Task: estimate the ML-DFT-r2SCAN result for Zr₉C₈ [P3̄1m, trigonal].
Answer: formation energy -0.9 eV atom⁻¹

Task: estimate the ML-DFT-r2SCAN result for Li₂SrGe [Pmmn, orthorhombic].
Answer: formation energy -0.5 eV atom⁻¹

Task: estimate the ML-DFT-r2SCAN result for Ba₂Zn₈InSi₄Pb [Amm2, orthorhombic].
Answer: formation energy -0.2 eV atom⁻¹

Q: What does ML-r²SCAN+rVV10 give for PdIn₂SiSe₆ [P2/c, monoclinic]?
A: The formation energy is -0.5 eV atom⁻¹.

Q: What does ML-DFT-r2SCAN give for AsNiO₃ [Pnma, orthorhombic]?
A: The formation energy is -1.2 eV atom⁻¹.

Q: What does ML-DFT-r2SCAN give for Sc₂GaNi₅Ir₂Rh₁₀ [P2₁/m, monoclinic]?
A: The formation energy is -0.3 eV atom⁻¹.

Task: estimate the ML-DFT-r2SCAN result for CdSm₂FeS₅ [I4/mcm, tetragonal].
Answer: formation energy -1.5 eV atom⁻¹

Q: What does ML-DFT-r2SCAN give for La2Zn4Ni3Ru2PtRh [R3]?
A: The formation energy is -0.4 eV atom⁻¹.

Task: estimate the ML-DFT-r2SCAN result for Y₂Zr₄V₃Fe₅RuW [P1, triclinic].
Answer: formation energy -0.1 eV atom⁻¹

Q: What does ML-DFT-r2SCAN give for Ta₃Ga₂Sn₃Pd₄ [P3, trigonal]?
A: The formation energy is -0.3 eV atom⁻¹.

Q: What does ML-r²SCAN0 give for Ag₆Se₁₀O₃₃ [P1̄, triclinic]?
A: The formation energy is -0.5 eV atom⁻¹.

Q: What does ML-DFT-r2SCAN give for Mn₉GaFe₁₁GeRh₃ [P4/nmm, tetragonal]?
A: The formation energy is -0.1 eV atom⁻¹.